Estimates, from a fitted model

For each compound: ML-estimated band gap energy [eV]; ML-estimated dielectric constant; ML-estimated shear modulus [GPa]; ML-estimated highest phonon frequency [cm-1]; ML-estimated melting point T_m [K]
CoCd₃P₂.₄As₀.₆, 0.72, 21.7, 35, 352, 1100
Te0.09MoSe1.91, 1.4, 14.2, 34, 358, 1500
Ca₃Sr₂H₁₀, 3.8, 10.1, 31, 1201, 1200
Ce₅As₂S₉Cl₃, 2.3, 13.2, 24, 368, 1400
CuH₅Si₅N₂ClO₃, 3.1, 5.1, 18, 2462, 720
Cr₀.₉Ru₀.₁Br₃, 1.3, 6.0, 10, 293, 780
NbLa₂O₅, 1.1, 20.7, 53, 728, 2200
Pr₀.₉₆La₀.₀₄SeBr, 2.5, 14.6, 21, 208, 1400
SrLiP, 2.1, 17.0, 37, 389, 1600
Ba₆SeS₄.₆O₀.₄ (C2/m, #12), 3.3, 12.9, 25, 262, 2000
ReOTe₀.₆S₀.₄, 0.9, 17.4, 53, 678, 1600
BaSiN₁.₅As₀.₅, 2.3, 15.7, 40, 994, 1700
Zn₃Nb₄Ba₈Cl₆O₁₈, 3.7, 21.6, 43, 768, 1700
Tb₁.₉La₀.₁SnS₅, 1.6, 22.0, 38, 354, 1700
Ag₃NaBa₂S₅ (C2/m, #12), 1.3, 16.0, 19, 365, 1200
Yb₀.₈Lu₀.₂Te, 1.2, 13.2, 28, 139, 2000
Cr₂Si₀.₉₅C₀.₀₅O₄, 3.2, 8.3, 67, 1002, 1800
RuNaO₃, 0.15, 31.8, 59, 656, 1300
DyAs₂BiO₈ (I4₁/amd, #141), 3.8, 18.8, 49, 893, 1600
Bi₄SnSe₄S₃ (P3̄m1, #164), 0.48, 81, 22, 236, 940
Nb₂SrK₂O₇, 3.4, 42.2, 54, 806, 1700
Fe₂GeSe₄, 0.58, 15.5, 21, 303, 1100
MnSr₇Si₂Ge₃N₁₀, 1.6, 15.4, 47, 930, 1500
Hg3WO6, 2.9, 17.1, 22, 869, 1000
OsIr0.9Ru0.1O4, 0.56, 15.4, 100, 757, 1700
Sr3Cd3Ge5Se16, 2.1, 12.5, 17, 308, 1100
Zn₀.₁Cd₀.₉GeN₂, 2.3, 11.0, 75, 804, 1600
Pb0.8Hg0.2F2, 4.6, 23.4, 21, 379, 950
RbTe₃Sb, 0.80, 22.3, 9, 189, 730
Cs3O13VW3, 2.7, 14.6, 25, 1041, 1200
CoSc₂S₄, 1.6, 13.9, 34, 375, 1800
Ga₄MgSb₄Se, 1.0, 14.1, 28, 297, 1100